Surrogate-model predictions

formula	method	work of separation [J/m²]
Y2C3 (110)/hexagonal NbN (10-11) stack	estimated r2SCAN+rVV10	2.83